Neural-network predictions for real and hypothetical materials:

AlP(100)/SbI3(0001) heterointerface by ML-r²SCAN+rVV10 with HSE06 band edges → valence band step from the substrate to the film 0.75 eV
monoclinic La2BC(40-3) [C2/m] by ML-r²SCAN+rVV10 → workfunction 2.72 eV
α-Mg3N2, point defect H_i by an ML model of the study of a defect (r²SCAN, against HSE06's band edges) (remark: further charges may be stable) → defect formation energy (DFE) with E_F at the center of the band gap, under defect-favoring growth conditions 0.31 eV
orthorhombic ZrAlSi(010) [Cmcm] by ML-DFT (r2SCAN) → E_surf 1.45 J m⁻²
trigonal RbErP2O7 [P3m1] by ML-hybrid DFT (HSE06) (remark: 4f levels left out) → estimated electronic band gap 6.80 eV
cubic MnTe [Fm-3m], at 300 K by ML-r²SCAN+rVV10 → k_L (no isotope scattering) 3.21 W/(m·K)
cubic Hf4Rh7Ga6 [Im-3m] by ML-DFT (r2SCAN) → compression modulus 180 GPa
a-Sb43Se57 (at.%) by ML-r²SCAN+D3 (remark: a learned potential made the glass) → formation energy E_f -0.17 eV per atom
orthorhombic Y4US2 [Cmcm] by ML-DFT (r2SCAN) → bulk resistivity at room temperature 137 μΩ cm
Au in Cu at 500 K by ML-DFT (r2SCAN) → Gibbs free energy of grain boundary segregation -0.33 eV
tetragonal La30CuGe7Au28 [P4/mmm] by ML-DFT (r2SCAN) → compression modulus 73 GPa
Ca3WN3 [Cmcm] by ML-DFT-PBEsol → shear modulus of elasticity 55 GPa